Sr3Sn2 (P4/mbm) was studied in ML-DFT (r2SCAN), where its formation energy per atom equals -0.68 eV per atom.
a film of NiAs on SiGe(001) was studied in ML-r²SCAN with HSE06 band edges (remark: this method failed a lab check), where its electron injection barrier equals 0.72 eV.
V3Rh2Co3 (#71) was studied in ML-DFT (r2SCAN), where its bare plasma frequency ω_pl equals 3.30 eV.
Within ML-r²SCAN+rVV10, a film of KF(100) on TeO2(100) (remark: this method failed a lab check) is found to have a work of separation of 0.30 J m-2.